Surrogate-model predictions

crystal, symmetry, case, functional, result
zinc-blende InP, F-43m, Be on In's site next to Ta on In's site, ML-predicted HSE06, binding energy (positive if they attract) (Be_In(-1) + Ta_In(+1) → Be_In–Ta_In(0)) 0.31 eV
zinc-blende GaAs, -, K_Ga–Si_As center, ML-HSE06, binding energy (positive if they attract) (K_Ga(0) + Si_As(-1) + 2 h⁺ → K_Ga–Si_As(+1)) 0.83 eV
diamond cubic Si, -, Cr_i–Cu_i center, surrogate HSE06, binding energy (positive if they attract) (Cr_i(+1) + Cu_i(0) → Cr_i–Cu_i(+1)) 0.58 eV
wurtzite ZnO, P63mc, Ga on Zn's site next to Zr on Zn's site, ML-estimated HSE06, binding energy (positive if they attract) (Fermi level at the valence band's top) -0.87 eV
bixbyite In2O3, Ia-3, W on In's site next to interstitial Ni, ML-predicted HSE06, binding energy (positive if they attract) (W_In(+3) + Ni_i(0) + e⁻ → W_In–Ni_i(+2)) 0.4 eV
corundum (Al2O3), -, Ga_Al–C_i center, estimated HSE06, binding energy (positive if they attract) (Ga_Al(0) + C_i(-1) → Ga_Al–C_i(-1)) 0.33 eV
α-quartz SiO2, -, Ag_Si–Ga_Si center, ML-estimated HSE06, binding energy (positive if they attract) (between neutral defects) 1.27 eV
4H-SiC, P63mc, Ge_C–Sc_Si center, ML-estimated HSE06, binding energy (positive if they attract) (Ge_C(+1) + Sc_Si(0) + 2 h⁺ → Ge_C–Sc_Si(+3)) 1.32 eV
baddeleyite-type HfO2, -, Cu_Hf–Cu_i center, ML-predicted HSE06, binding energy (positive if they attract) (Cu_Hf(0) + Cu_i(+2) → Cu_Hf–Cu_i(+2)) 1.3 eV
diamond (C), -, Ge_C–Mn_i center, ML-predicted HSE06, binding energy (positive if they attract) (Ge_C(0) + Mn_i(+2) → Ge_C–Mn_i(+2)) 0.3 eV
tetragonal HfSiO4, I41/amd, In_Si–V_Hf center, ML-HSE06, binding energy (positive if they attract) (In_Si(-1) + v_Hf(0) → In_Si–v_Hf(-1)) 1.3 eV
monoclinic ZrO2, P21/c, Mg on Zr's site next to interstitial Co, ML-estimated HSE06, binding energy (positive if they attract) (Mg_Zr(0) + Co_i(+3) → Mg_Zr–Co_i(+3)) 0.91 eV
β-Si3N4, -, Ag_Si–H_i center, surrogate HSE06, binding energy (positive if they attract) (between neutral defects) 4.52 eV
hexagonal GaN, -, Sb_Ga–Mn_i center, ML-estimated HSE06, binding energy (positive if they attract) (Sb_Ga(+2) + Mn_i(0) → Sb_Ga–Mn_i(+2)) 0.01 eV
CaF2, Fm-3m, Y on Ca's site next to interstitial Be, surrogate HSE06, binding energy (positive if they attract) (Y_Ca(+1) + Be_i(+2) → Y_Ca–Be_i(+3)) -0.9 eV
monoclinic Ga2O3, -, F_O–K_Ga center, ML-estimated HSE06, binding energy (positive if they attract) (between neutral defects) 4.18 eV
molybdenite (MoS2), P63/mmc, Nb_Mo–Sb_Mo center, estimated HSE06, binding energy (positive if they attract) (Nb_Mo(-1) + Sb_Mo(-1) + h⁺ → Nb_Mo–Sb_Mo(-1)) -0.18 eV
monoclinic ordered Hf0.5Zr0.5O2, Pc, "Ta_Hf–Zn_Hf center, an ordered alloy", estimated HSE06, binding energy (positive if they attract) (Fermi level at mid-gap) 0.54 eV
alpha-SnO, -, F_O–Si_Sn center, ML-estimated HSE06, binding energy (positive if they attract) (Fermi level at mid-gap) 0.08 eV
cubic Y2O3, Ia-3, Ni on Y's site next to interstitial Fe, estimated HSE06, binding energy (positive if they attract) (Ni_Y(0) + Fe_i(+3) → Ni_Y–Fe_i(+3)) 0.9 eV
rhombohedral perovskite AlLaO3, -, V_Al–Mn_i center, ML-estimated HSE06, binding energy (positive if they attract) (Fermi level at the valence band's top) 1.11 eV
hexagonal La2O3, P-3m1, vacancy of O next to interstitial Be, ML-predicted HSE06, binding energy (positive if they attract) (Fermi level at the conduction band's bottom) 0.72 eV
2H-WSe2, P63/mmc, As_Se–Cd_W center, ML-predicted HSE06, binding energy (positive if they attract) (between neutral defects) 0.48 eV
rutile SnO2, -, As_O–Ni_Sn center, ML-estimated HSE06, binding energy (positive if they attract) (between neutral defects) 3.1 eV